# Estimates from a network trained on simulations for possibly hypothetical materials (not first-principles results)

Crystal	Space group	System	Method	Remark	Result
trigonal TlNb₁₂Te₁₆	P-3m1	-	ML-HSEsol	-	formation energy from the elements -0.5 eV atom⁻¹
triclinic Ba₂NdWO₆	P-1	-	ML-r2SCAN+U and HSE06	-	static dielectric constant ε0 32
a-Ge₇S₅₃Se₄₀	-	-	ML-DFT (r2SCAN)	a learned potential made the glass	total dielectric constant (electronic + ionic) 5.9
monoclinic CuGaSi₂O₆	C2/c	(31-1)-oriented surface	ML-DFT (r2SCAN)	-	E_vac − E_VBM 5.7 eV
tetragonal Mg₆Ga₂N	P4/mmm	(112)-oriented surface	ML-DFT (r2SCAN)	-	work function Φ 3.8 eV
rhombohedral Zr₅C₆	R-3m	(0001)-oriented surface	ML-DFT (r2SCAN)	-	work function Φ 5.6 eV
cubic BaPtAs	-	-	ML-r2SCAN+rVV10	-	elastic shear modulus 25 GPa
triclinic MoSb₂O₆	P-1	(01-2)-oriented surface, from the bulk band edges	ML-hybrid DFT (HSE06)	-	E_vac − E_VBM 7.3 eV
monoclinic Hg₂Bi₉As₆O₅	P2/m	-	ML-r2SCAN+rVV10	-	formation energy from the elements -0.5 eV atom⁻¹
tetragonal NaCa₇Y₁₆Ga₁₆	P4/mbm	-	ML-DFT (r2SCAN)	-	free-carrier plasma frequency 1.6 eV
Sr2SiO4	Pnma	(101) surface, from the bulk band edges	ML-hybrid DFT (HSE06)	-	E_vac − E_VBM 5.2 eV
tetragonal Mg₄Mn₂VSbS₁₁	I4₁md	(100)-oriented surface	ML-DFT (r2SCAN)	-	surface energy σ 0.4 J/m^2
tetragonal Ba₂In₂(B₂O₅)(BO₃)₂	I-42m	-	ML-r2SCAN0	-	optical permittivity ε_opt 2.8
perovskite CaSnO₃ (010) on top of Zr₃GeO₈ (001)	-	-	ML-r2SCAN+rVV10 with HSE06 band edges	-	valence band offset of CaSnO₃ with respect to Zr₃GeO₈ 0.3 eV
amorphous HfO₂ covered by crystalline W₃ScN₄	-	-	ML-DFT (r2SCAN)	a learned potential made the glass; this method failed a lab check	gate electrode EWF 4.1 eV
rhombohedral Sc₄MgPdCu₂	R-3m	-	ML-DFT (r2SCAN)	-	electron-phonon resistivity at 300 K 41 micro-ohm cm